Machine-learning estimates, not calculations

According to ML-predicted HSE06, a vacancy on the Hf sublattice directly beside an extra Cr atom between lattice sites in baddeleyite-type HfO2 (remark: shallow levels aren't counted) has a +2/+1 thermodynamic level (from VBM) of 1.68 eV.